ML-PBEsol+SOC predicts that Zn3Ga2Bi2PtAu7 in I-4m2 has a bulk resistivity at room temperature of 24.9 micro-ohm cm.
ML-r2SCAN gives Sr2LaIn in P4mm, no. 99 a bulk resistivity at room temperature of 75 micro-ohm cm.
ML-PBEsol+SOC gives YNbSn6Mo3Rh4 in P1 a bulk resistivity at room temperature of 118 micro-ohm cm.
ML-PBEsol gives GaAl3 in C2/m, no. 12 a bulk resistivity at room temperature of 4.25 micro-ohm cm.
ML-r2SCAN gives Sc21Cu3N2O14 in Pmmn, no. 59 a bulk resistivity at room temperature of 72 micro-ohm cm.
ML-PBEsol predicts that Dy6Ho3Si2S8 in P-4m2, no. 115 has a bulk resistivity at room temperature of 20.2 micro-ohm cm.
ML-PBEsol predicts that FeBi in P63/mmc, no. 194 has a bulk resistivity at room temperature of 32.1 micro-ohm cm.
ML-PBEsol+SOC predicts that CaTi12Al4Pt5 in P-6m2, no. 187 has a bulk resistivity at room temperature of 112 micro-ohm cm.
ML-r2SCAN predicts that ScAu2 in I4/mmm has a bulk resistivity at room temperature of 9.6 micro-ohm cm.
ML-PBEsol predicts that ScMn2C2 in Fddd, no. 70 has a bulk resistivity at room temperature of 73 micro-ohm cm.
ML-r2SCAN gives NbNiAs in Pnma, no. 62 a bulk resistivity at room temperature of 35.1 micro-ohm cm.
ML-r2SCAN gives LaCoSn2Sb in Pnma a bulk resistivity at room temperature of 48 micro-ohm cm.